Within ML-DFT-r2SCAN, V2RhC (P63/mmc) is found to have a formation energy of -0.53 eV/atom.